A fitted model's guesses for known or invented materials (not first-principles results).

Calculations on cubic ordered MgTe0.875S0.125 [F-43m, cubic] with ML-DFT (r2SCAN) yield a vibrational free energy (600 K) of -174 meV/atom. Calculations on triclinic ordered Si0.5Ge0.5Ni2S4 [P-1, triclinic] with ML-DFT (r2SCAN) yield a vibrational free energy (600 K) of -95 meV/atom. Calculations on orthorhombic Cl2Cu3O8PbV2 [Ibam, orthorhombic] with ML-DFT (r2SCAN) yield a vibrational free energy (600 K) of -79 meV/atom. With ML-DFT (r2SCAN), we obtain for rhombohedral magnesium palladium fluoride MgPdF6 [R-3, rhombohedral] a vibrational free energy (600 K) of -60 meV/atom. Calculations on orthorhombic stannous bromide [Pnma, orthorhombic] with ML-r2SCAN+rVV10 yield a vibrational free energy (600 K) of -264 meV/atom. Calculations on trigonal Be4MgS3Se2 [P3m1, trigonal] with ML-r2SCAN+rVV10 yield a vibrational free energy (600 K) of -51 meV/atom. With ML-DFT (r2SCAN), we obtain for rooseveltite (bismuth(III) arsenate) a vibrational free energy (600 K) of -68 meV/atom. Calculations on orthorhombic zirconium iron phosphide ZrFeP [Pnma, orthorhombic] with ML-DFT (r2SCAN) yield a vibrational free energy (600 K) of -102 meV/atom. With ML-DFT (r2SCAN), we obtain for rhombohedral francium protactinium fluoride FrPaF6 [R-3, rhombohedral] a vibrational free energy (600 K) of -171 meV/atom. With ML-DFT (r2SCAN), we obtain for W3In [Immm] a vibrational free energy (600 K) of -168 meV/atom. Calculations on CsTmZnTe3 [Cmcm] with ML-r2SCAN+rVV10 yield a vibrational free energy (600 K) of -246 meV/atom. Calculations on cubic cadmium gallate [Fd-3m, cubic] with ML-DFT (r2SCAN) yield a vibrational free energy (600 K) of -48 meV/atom.